Estimates from a network trained on simulations for known or invented materials (not simulated directly).

According to ML-r²SCAN+U shifted to the HSE06 gap, Ni3FeLa2Sr13O21 (space group P-1, #2) has an estimated onset above band gap of 0.100 eV. At the ML-r²SCAN+U+rVV10 shifted to the HSE06 gap level, CrCs5Cl8 (space group Cmmm, #65) shows an estimated onset above band gap of 0.279 eV. At the ML-r²SCAN shifted to the HSE06 gap level, NbRb2F7 (space group P21/c, #14) shows an estimated onset above band gap of 0.039 eV. At the ML-r²SCAN shifted to the HSE06 gap+SOC level, Pb3RaBr4F4 (space group P4mm, #99) shows an estimated onset above band gap of 0.456 eV. At the ML-r²SCAN+rVV10 shifted to the HSE06 gap level, GeBrF (space group P1, #1) shows an estimated onset above band gap of 0.176 eV. At the ML-r²SCAN+rVV10 shifted to the HSE06 gap level, CPN3H9 (space group P21/c, #14) shows an estimated onset above band gap of 0.116 eV. At the ML-r²SCAN+U shifted to the HSE06 gap level, VRb3OF5 (space group I4mm, #107) shows an estimated onset above band gap of 2.431 eV. According to ML-r²SCAN shifted to the HSE06 gap, Mo2CuCaO8 (space group P-1, #2) has an estimated onset above band gap of 0.125 eV.